A machine-learned model estimated all of the following values to approximate the stated functional; they are not calculations or measurements. Some random noise has been added.

Property: pair binding energy (energy of the isolated neutral defects minus that of the neutral pair); system: interstitial Ta next to substitutional Si on the Te site in zinc-blende ZnTe; estimated HSE06 value: 3.5 eV.
This section concerns Sn(100)/rock salt-type LiF(001) with F impurities at 9.9e14 cm⁻² between film and substrate (remark: not checked against measurements), whose relaxed interfacial work of separation in estimated r2SCAN is 0.3 J/m2.
For the minimum segregation energy (interface minus semiconductor interior, at the most favourable site) of the Zn-on-Si substitution at the Si(001) face beneath a layer of NbIr (remark: an idealized interface), estimated r2SCAN yields -2.88 eV.
Density functional theory with estimated r2SCAN+rVV10 puts the relaxed adhesion energy (work per area to split the interface, minimized over which surface keeps the impurity) for an overlayer of Au(001) on Al-ended Nb2AlC(0001) (211 MAX structure) with 2/3 ML of Si at the buried interface (remark: this method has passed no lab check, and failed one on pairs that react) at about 2.7 J/m2.
For the neutral-interstitial binding energy of one Cl atom in an interstitial position attached to the dopant-decorated vacancy Sn2V in silicon, estimated HSE06 yields 3.0 eV.
The predicted complex binding energy (sum of the two neutral formation energies minus that of the neutral pair) for Ag substituting for In and Sn occupying one In site side by side in InGaZnO4, using estimated HSE06, is 2.0 eV.
For an extra vanadium atom between lattice sites and Bi at a site normally held by O in adjacent positions in the wurtzite ZnO lattice, the estimated HSE06 neutral-pair binding energy (positive when the pair is more stable than its separate neutral parts) is 1.91 eV.
The estimated HSE06 functional places the defect-pair binding energy (all species neutral, positive for attraction) for α-Al2O3 containing the Cu interstitial and the B interstitial as nearest neighbours at 1.1 eV.
Q: What is the estimated r2SCAN dopant segregation energy (best interface site relative to the semiconductor interior, negative if the interface is preferred) for an extra Sc atom between lattice sites at the interface of Zr5Te4 on Si(001) (remark: an idealized interface)? A: -2.4 eV.
Estimated HSE06 neutral-pair binding energy (positive when the pair is more stable than its separate neutral parts) for Cr at a site normally held by Si next to Ni at a site normally held by Si in SiGe, ordered as zinc blende (the real alloy is random): 0.0 eV.
The estimated HSE06 prediction for the pair binding energy (energy of the isolated neutral defects minus that of the neutral pair) of the Pd-on-Ge substitution with the Bi_Ge substitutional defect as its nearest neighbour in SiGe, ordered as zinc blende (the real alloy is random) is 1.3 eV.
Going by estimated HSE06, the neutral-pair binding energy (positive when the pair is more stable than its separate neutral parts) for one vanadium atom in an interstitial position adjacent to Ag substituting for Si in silicon should be 1.8 eV.
With the estimated r2SCAN functional, the work of separation for TiAl(101) deposited over F at a coverage of 0.20 ML on CaO(001) (rock salt structure) (remark: not checked against measurements) works out to about 0.5 J/m2.
For an overlayer of Tl(0001) on ruthenium diboride-type OsB2(110) with an amount of F equivalent to 1.08 ML at the buried interface (remark: not checked against measurements), we find the estimated r2SCAN interfacial work of separation to be 0.4 J/m².
